Machine-learning estimates for materials that may not exist (not first-principles results):

According to ML-HSE06 with spin–orbit coupling, the interface of Si with Ge0.125Si0.875, strained to Si0.3125Ge0.6875 (001) (remark: this method failed a lab check) has a barrier height for holes going from Si to Si0.875Ge0.125 of -0.1 eV.
According to ML-HSE06 with spin–orbit coupling, the interface of Ga0.625In0.375Sb with In0.4375Al0.25Ga0.3125As0.4375Sb0.5625, strained to GaSb (110) (remark: this method failed a lab check) has a barrier height for holes going from In0.375Ga0.625Sb to In0.4375Al0.25Ga0.3125As0.4375Sb0.5625 of 0.5 eV.
At the ML-HSE06 with spin–orbit coupling level, the interface of In0.125Ga0.875As0.125Sb0.875 with InSb0.25P0.75, strained to GaSb (001) (remark: this method failed a lab check) shows a barrier height for holes going from In0.125Ga0.875As0.125Sb0.875 to InP0.75Sb0.25 of 0.5 eV.
According to ML-HSE06 with spin–orbit coupling, the interface of In0.8125Al0.1875As0.5P0.5 with Al0.75Ga0.25As0.625P0.375, strained to InP (001) (remark: this method failed a lab check) has a barrier height for holes going from In0.8125Al0.1875As0.5P0.5 to Al0.75Ga0.25As0.625P0.375 of 0.0 eV.
At the ML-HSE06 with spin–orbit coupling level, the interface of Mg0.75Zn0.25S with MgTe, strained to GaAs (001) (remark: this method failed a lab check) shows a barrier height for holes going from Zn0.25Mg0.75S to MgTe of -1.9 eV.
According to ML-HSE06 with spin–orbit coupling, the interface of Ga0.375Al0.625N with Ga0.8125In0.1875N, strained to AlN (0001) (remark: this method failed a lab check) has a barrier height for holes going from Al0.625Ga0.375N to In0.1875Ga0.8125N of -0.9 eV.
According to ML-HSE06 with spin–orbit coupling, the interface of Ga0.75In0.25As with In0.3125Al0.125Ga0.5625P, strained to Zn0.875Mg0.125S (110) (remark: this method failed a lab check) has a barrier height for holes going from In0.25Ga0.75As to In0.3125Al0.125Ga0.5625P of 0.8 eV.
At the ML-HSE06 with spin–orbit coupling level, Si0.6875Ge0.3125/Si0.125Ge0.875 on Si0.75Ge0.25(001) (remark: this method failed a lab check) shows a barrier height for holes going from Si0.6875Ge0.3125 to Si0.125Ge0.875 of -0.6 eV.
At the ML-HSE06 with spin–orbit coupling level, In0.75Al0.25As0.1875P0.8125/AlAs0.4375Sb0.5625 on InP(001) (remark: this method failed a lab check) shows a barrier height for holes going from In0.75Al0.25As0.1875P0.8125 to AlAs0.4375Sb0.5625 of -0.5 eV.
At the ML-HSE06 with spin–orbit coupling level, GaAs0.6875Sb0.3125/In0.3125Al0.6875As on GaAs(001) (remark: this method failed a lab check) shows a barrier height for holes going from GaAs0.6875Sb0.3125 to In0.3125Al0.6875As of 0.7 eV.
At the ML-HSE06 with spin–orbit coupling level, the interface of Zn0.1875Mg0.8125S0.5625Se0.4375 with Zn0.4375Mg0.5625S0.9375Te0.0625, strained to AlP0.5Sb0.5 (110) (remark: this method failed a lab check) shows a barrier height for holes going from Zn0.1875Mg0.8125S0.5625Se0.4375 to Zn0.4375Mg0.5625S0.9375Te0.0625 of -0.5 eV.
According to ML-HSE06 with spin–orbit coupling, the interface of Al0.25Ga0.75As0.75P0.25 with GaSb0.0625As0.9375, strained to ZnSe (001) (remark: this method failed a lab check) has a barrier height for holes going from Al0.25Ga0.75As0.75P0.25 to GaAs0.9375Sb0.0625 of -0.4 eV.
At the ML-HSE06 with spin–orbit coupling level, the interface of Al0.875Ga0.125As0.625Sb0.375 with In0.5Al0.5As0.3125P0.6875, strained to InP (001) (remark: this method failed a lab check) shows a barrier height for holes going from Al0.875Ga0.125As0.625Sb0.375 to In0.5Al0.5As0.3125P0.6875 of 0.4 eV.
At the ML-HSE06 with spin–orbit coupling level, Si0.90625Sn0.09375/Si0.71875Ge0.28125 on Ge(110) (remark: this method failed a lab check) shows a barrier height for holes going from Si0.90625Sn0.09375 to Si0.71875Ge0.28125 of 0.0 eV.
At the ML-HSE06 with spin–orbit coupling level, In0.9375Ga0.0625As0.375P0.625/In0.4375Al0.4375Ga0.125As0.875P0.125 on In0.125Al0.875Sb(001) (remark: this method failed a lab check) shows a barrier height for holes going from In0.9375Ga0.0625As0.375P0.625 to In0.4375Al0.4375Ga0.125As0.875P0.125 of -0.1 eV.
According to ML-HSE06 with spin–orbit coupling, the interface of Ga0.3125Al0.6875N with HgSe, strained to GaN (10−10) (remark: this method failed a lab check) has a barrier height for holes going from Al0.6875Ga0.3125N to HgSe of -1.2 eV.
At the ML-HSE06 with spin–orbit coupling level, the interface of In0.0625Al0.4375Ga0.5N with In0.25Al0.375Ga0.375N, strained to ZnO (10−10) (remark: this method failed a lab check) shows a barrier height for holes going from In0.0625Al0.4375Ga0.5N to In0.25Al0.375Ga0.375N of -0.2 eV.
According to ML-HSE06 with spin–orbit coupling, the interface of AlSb0.3125As0.6875 with In0.1875Al0.3125Ga0.5As, strained to Si0.03Ge0.97 (001) (remark: this method failed a lab check) has a barrier height for holes going from AlAs0.6875Sb0.3125 to In0.1875Al0.3125Ga0.5As of 0.2 eV.
At the ML-HSE06 with spin–orbit coupling level, AlAs0.1875P0.8125/Al0.1875Ga0.8125As on Al0.1875Ga0.8125P(001) (remark: this method failed a lab check) shows a barrier height for holes going from AlAs0.1875P0.8125 to Al0.1875Ga0.8125As of -1.0 eV.
According to ML-HSE06 with spin–orbit coupling, In0.5625Ga0.4375As/AlAs0.25Sb0.75 on GaSb(110) (remark: this method failed a lab check) has a barrier height for holes going from In0.5625Ga0.4375As to AlAs0.25Sb0.75 of 0.0 eV.
According to ML-HSE06 with spin–orbit coupling, the interface of Cd0.5Hg0.5S with InP, strained to GaAs0.875P0.125 (110) (remark: this method failed a lab check) has a barrier height for holes going from Hg0.5Cd0.5S to InP of -0.5 eV.
At the ML-HSE06 with spin–orbit coupling level, the interface of Hg0.25Zn0.75Se0.625Te0.375 with In0.9375Al0.0625As0.3125P0.6875, strained to In0.25Ga0.75As (001) (remark: this method failed a lab check) shows a barrier height for holes going from Hg0.25Zn0.75Se0.625Te0.375 to In0.9375Al0.0625As0.3125P0.6875 of 0.1 eV.
At the ML-HSE06 with spin–orbit coupling level, the interface of InP0.25As0.75 with Al0.1875In0.8125As, strained to In0.75Al0.25As (001) (remark: this method failed a lab check) shows a barrier height for holes going from InAs0.75P0.25 to In0.8125Al0.1875As of 0.0 eV.
According to ML-HSE06 with spin–orbit coupling, the interface of In0.1875Al0.75Ga0.0625As with Al0.1875Ga0.8125As0.8125Sb0.1875, strained to GaAs (001) (remark: this method failed a lab check) has a barrier height for holes going from In0.1875Al0.75Ga0.0625As to Al0.1875Ga0.8125As0.8125Sb0.1875 of -0.6 eV.
According to ML-HSE06 with spin–orbit coupling, the interface of Al0.0625In0.9375P with Al0.9375Ga0.0625As0.5Sb0.5, strained to InP (001) (remark: this method failed a lab check) has a barrier height for holes going from In0.9375Al0.0625P to Al0.9375Ga0.0625As0.5Sb0.5 of -0.5 eV.
At the ML-HSE06 with spin–orbit coupling level, the interface of Ga0.5625Al0.4375As with Mg0.875Hg0.125S, strained to GaAs (001) (remark: this method failed a lab check) shows a barrier height for holes going from Al0.4375Ga0.5625As to Hg0.125Mg0.875S of 1.9 eV.
According to ML-HSE06 with spin–orbit coupling, the interface of Ga0.8125Al0.1875P with Al0.4375Ga0.5625As0.5P0.5, strained to GaAs (001) (remark: this method failed a lab check) has a barrier height for holes going from Al0.1875Ga0.8125P to Al0.4375Ga0.5625As0.5P0.5 of 0.0 eV.
According to ML-HSE06 with spin–orbit coupling, the interface of Sn0.0625Si0.9375 with InAs, strained to AlAs0.875Sb0.125 (001) (remark: this method failed a lab check) has a barrier height for holes going from Si0.9375Sn0.0625 to InAs of -0.2 eV.
At the ML-HSE06 with spin–orbit coupling level, Hg0.5Zn0.5S0.625Te0.375/In0.75Al0.25As0.5P0.5 on InP(001) (remark: this method failed a lab check) shows a barrier height for holes going from Hg0.5Zn0.5S0.625Te0.375 to In0.75Al0.25As0.5P0.5 of 0.1 eV.
At the ML-HSE06 with spin–orbit coupling level, GaAs0.5625Sb0.4375/In0.5Al0.3125Ga0.1875As0.8125P0.1875 on GaAs(110) (remark: this method failed a lab check) shows a barrier height for holes going from GaAs0.5625Sb0.4375 to In0.5Al0.3125Ga0.1875As0.8125P0.1875 of 0.7 eV.
At the ML-HSE06 with spin–orbit coupling level, the interface of Al0.5625Ga0.4375As0.9375Sb0.0625 with AlAs, strained to AlAs (001) (remark: this method failed a lab check) shows a barrier height for holes going from Al0.5625Ga0.4375As0.9375Sb0.0625 to AlAs of 0.4 eV.
At the ML-HSE06 with spin–orbit coupling level, the interface of GaN with In0.125Al0.125Ga0.75N, strained to In0.125Ga0.875N (0001) (remark: this method failed a lab check) shows a barrier height for holes going from GaN to In0.125Al0.125Ga0.75N of 0.0 eV.